Approximate values from a learned model for possibly hypothetical materials:

rhombohedral LiPb(10-11)/tetragonal strontium orthotitanate (001) interface / ML-r2SCAN+rVV10 with HSE06 band edges (remark: this method failed a lab check) / φ_Bn 0.13 eV
BaPd2Al (#62), (101) slab / ML-LDA / work function 2.36 eV
boron nitride (#160), H_{i} / an ML model of the study of a defect (r2SCAN+rVV10, against HSE06's band edges) (remark: further charges may be stable) / formation energy of the defect with the Fermi level at mid-gap, under growth conditions that favour it 3.19 eV
Ga2TeRhSeS (#160) / ML-r2SCAN / rigidity modulus 16.5 GPa
Ca3P6O6N8 (#62) / ML-r2SCAN / ε_∞ 3.40
Sr3TiO5 (#38), (120) slab / ML-r2SCAN / surface energy σ 0.97 J/m^2
non-crystalline Sb79As21 / ML-r2SCAN+rVV10 (remark: a learned potential made the glass) / modulus of elasticity in tension 30.6 GPa
TeSnS3 (#12), (20-1) slab, from the bulk band edges / ML-HSE06 / ionization potential 5.41 eV
Sr2TcO4 (I4/mmm), O vacancy / ML-r2SCAN with HSE06 band edges (remark: further charges may be stable) / ε(1+/0) − E_v 1.70 eV
Al11O15N (#1), Cl_{O} / ML-r2SCAN with HSE06 band edges (remark: further charges may be stable) / ε(0/1-) − E_v 5.67 eV
cubic yttrium antimonide (100)/cubic cesium hexachloroplatinate (100) interface, lattice match 2 / ML-r2SCAN+rVV10 with HSE06 band edges (remark: this method failed a lab check) / φ_Bn 0.68 eV
Sr3MgRh3 (Cmcm) / ML-r2SCAN / plasma frequency 2.71 eV
NaSr2B17C (C2), (100) surface / ML-r2SCAN / ionization potential 3.19 eV
PSe2F (#9) / ML-r2SCAN+rVV10 / K_0 14.0 GPa
SrLaFeGeO6 (#7), (010) slab / an ML model of the study of adsorption in HSE06 (starting from r2SCAN's structures) / E_ads of NH3 (HSE06) -1.14 eV
Si0.6875Ge0.3125/Zn0.5625Mg0.4375S0.75Se0.25 on AlAs0.75P0.25(001) / ML-HSE06+SOC (remark: this method failed a lab check) / conduction band offset of the second layer with respect to the first layer 0.42 eV
Ga(SO4)I (#14), at T = 300 K / ML-r2SCAN / phonon thermal conductivity of the isotopically pure crystal 1.57 W m-1 K-1
HfSeGe2N2 (#99) / ML-r2SCAN / predicted band gap 0.00 eV
non-crystalline Al2O3-La2O3-SiO2-Ta2O5 (31 mol% La2O3, 23 mol% SiO2 and 6.2 mol% Ta2O5, balance Al2O3) / ML-r2SCAN (remark: a learned potential made the glass) / energy of formation per atom -3.35 eV atom⁻¹
Cs4Ta7Se14 (P63/m), (12-30) surface / ML-r2SCAN+rVV10 / surface energy σ 0.49 J/m^2
K9Ga25As20 (#215), (310) slab / ML-r2SCAN+rVV10 / surface energy σ 0.69 J/m^2
K5SbTe6O17 (#4) / ML-r2SCAN / K_0 28.6 GPa
LaSc3Ga4Ag12Bi12 (#160) / ML-r2SCAN+rVV10 / E_form -0.18 eV atom⁻¹
non-crystalline Se37Te36Sb15Ge12 / ML-r2SCAN+rVV10 (remark: a learned potential made the glass) / modulus of elasticity in tension 17.8 GPa